Estimates for ideal, clean interfaces

P4/mmm Ba2Nb5O9(001) on I41/amd ScVO4(110) by ML-estimated r2SCAN+rVV10 (remark: this method failed a lab check: work of separation) => work of separation 1.31 J/m²
Fm-3m ZrN(100) on Pm-3m NbO(100) by ML-estimated r2SCAN+rVV10 => work of separation 2.47 J/m²
AlGaN2(010) [wurtzite (10-10)] on top of SrNiF6(11-20) by ML-estimated r2SCAN+rVV10 => work of separation 1.1 J/m²
Ni3C(01-12) on top of HfB12(111) by ML-estimated r2SCAN+rVV10 => work of separation 5.11 J/m²
Fd-3m LiGa(111) on Pm-3m ScAl3(111) by ML-estimated r2SCAN+rVV10 => work of separation 1.17 J/m²
Pm-3m TbHg(111) on P6/mmm HfB2(11-20) by ML-estimated r2SCAN+rVV10 => work of separation 3.25 J/m²
Nb3Sn(110) on top of SiGe(110) by ML-estimated r2SCAN+rVV10 (remark: this method failed a lab check: work of separation) => work of separation 4.35 J/m²
Pnma SrRuO3(100) on F-43m ScPtSb(110) by ML-estimated r2SCAN+rVV10 (remark: this method failed a lab check: work of separation) => work of separation 1.87 J/m²
Cmcm CaAg(010) on Pm-3m TmTl(111) by ML-estimated r2SCAN+rVV10 => work of separation 1.55 J/m²
TiSe(10-10) on top of monoclinic HfO2(11-1) by ML-estimated r2SCAN+rVV10 (remark: this method failed a lab check: work of separation) => work of separation 1.04 J/m²
Li2SiO3(100) (lithium metasilicate structure) with a Pb(001) overlayer by ML-estimated r2SCAN+rVV10 (remark: this method failed a lab check: a work of adhesion's change between two substrates) => work of separation 0.27 J/m²
AlGaAs2(112) [zincblende (110)] on top of AlAs(110) by ML-estimated r2SCAN+rVV10 => work of separation 1.91 J/m²
NiMnSb(100) on top of NbP(001) by ML-estimated r2SCAN+rVV10 => work of separation 3.67 J/m²
P21/m HfTe3(001) on P21/c Ba2Bi2O5(011) by ML-estimated r2SCAN+rVV10 (remark: this method failed a lab check: work of separation) => work of separation 0.4 J/m²
TaAs2(20-1) on top of YbPd(110) by ML-estimated r2SCAN+rVV10 => work of separation 2.21 J/m²
hexagonal GaN(0001)A on top of LiRhO2(0001) by ML-estimated r2SCAN+rVV10 => work of separation 2.38 J/m²
Dy(0001) on top of Ti2C(100) by ML-estimated r2SCAN+rVV10 => work of separation 2.71 J/m²
TiAl3(101) on top of Pt3Ge(101) by ML-estimated r2SCAN+rVV10 => work of separation 4.04 J/m²
Gd3BiO3(100) on top of SrSnO3(010) by ML-estimated r2SCAN+rVV10 => work of separation 2.05 J/m²
V3Si(110) on top of TbMg(111) by ML-estimated r2SCAN+rVV10 => work of separation 3.05 J/m²
Ba4Ta2O9(0001) on top of CsBr(110) by ML-estimated r2SCAN+rVV10 => work of separation 0.6 J/m²
Fm-3m Al(111) on Pm-3m HoHg(111) by ML-estimated r2SCAN+rVV10 => work of separation 2.08 J/m²
Mo2B(001) on top of MgAl2O4(100) by ML-estimated r2SCAN+rVV10 (remark: this method failed a lab check: work of separation) => work of separation 2.7 J/m²
RbYS2(0001) on top of InP(111)A by ML-estimated r2SCAN+rVV10 => work of separation 0.26 J/m²